Estimates, from a fitted model

Table. ML-estimated band-gap energy [eV].
LiGeBi5Te7S2: 0.31
RbY0.2Nd0.8GeS4: 3.09
Ba2V2Se3O15: 2.80
Cd4SnS6Co0.0003Ni0.0047: 2.18
ZnSe0.83S0.17: 2.71
Tl2GeSb2Se6: 1.10
Tl2MgGeSe4: 1.52
Sn4Zn4K10O17: 3.45
Tl2SiBr6: 3.24
NdN4H2O8F [Cc]: 3.81
K1.551Sr0.998Ce0.001P0.45O4: 4.29
ZnSe0.9Te0.1: 2.44
Li2Yb5Fe3O13: 2.78
PtO1.9S0.1: 1.23
Si0.5Ge0.5As2: 1.04
orthorhombic Ba0.99Sr0.01Cl2 [Pnma]: 7.86
ScP0.99As0.01O4 [I41/amd]: 7.01
K0.95Li0.05ClO4: 8.02
ZnCo2Se4: 0.61
Li1.92Na0.08Cd3Se4O12: 4.82
Na0.4K1.6O: 3.05
CdSnCs2Se4: 2.31
Cu1.97Zn0.98Ge0.0873Ce0.0027Si0.93Se4: 2.08
Bi2FeIO4: 1.67